Rough figures, taken from calculations and perturbed at random.

As for the Al0.9375In0.0625P/Al0.75In0.25P heterojunction on In0.25Al0.75P(001), the valence band offset E_v(In0.0625Al0.9375P) − E_v(In0.25Al0.75P) with approximate HSE06+SOC comes out at about -0.1 eV.
For the InP0.4375As0.5625/Ga0.3125In0.6875As heterojunction on InP(001), the approximate HSE06+SOC valence band offset E_v(InAs0.5625P0.4375) − E_v(In0.6875Ga0.3125As) is about -0.04 eV.
Applied to Al0.75Ga0.25As0.25Sb0.75/In0.5625Ga0.4375As0.9375Sb0.0625 on InAs0.8125P0.1875(110), approximate HSE06+SOC gives the valence band offset E_v(Al0.75Ga0.25As0.25Sb0.75) − E_v(In0.5625Ga0.4375As0.9375Sb0.0625) as about 0.11 eV.
For a system consisting of the Mg0.3125Hg0.6875Te/CdTe heterojunction on CdTe(001), the approximate HSE06+SOC valence band offset E_v(Hg0.6875Mg0.3125Te) − E_v(CdTe) is about 0.36 eV.
Within the approximate dielectric-dependent hybrid+SOC approximation, the valence band offset E_v(β-AlGaO3) − E_v(β-Ga2O3) for the β-AlGaO3/β-Ga2O3 heterojunction on β-Al1.5In0.25Ga0.25O3(010) (remark: this method failed a lab check: barrier for holes) takes the value -0.08 eV.
For a system consisting of the Al0.4375Ga0.5625As0.5625Sb0.4375/In0.375Al0.125Ga0.5As heterojunction on InP(001), the approximate HSE06+SOC valence band offset E_v(Al0.4375Ga0.5625As0.5625Sb0.4375) − E_v(In0.375Al0.125Ga0.5As) is about 0.2 eV.
Q: What is the approximate HSE06+SOC valence band offset E_v(In0.875Al0.125As0.125P0.875) − E_v(InP) for the In0.875Al0.125As0.125P0.875/InP heterojunction on InP(001)? A: about 0.18 eV.
The valence band offset E_v(NaTa0.25Nb0.75O3) − E_v(SrTiO3) that approximate dielectric-dependent hybrid+SOC assigns to the NaNb0.75Ta0.25O3/SrTiO3 heterojunction on NaTa0.25Nb0.75O3(001) is about -0.50 eV.
Our approximate HSE06+SOC estimate of the valence band offset E_v(GaAs0.1875Sb0.8125) − E_v(GaSb) for GaAs0.1875Sb0.8125/GaSb on GaAs0.1875Sb0.8125(110) is about -0.3 eV.
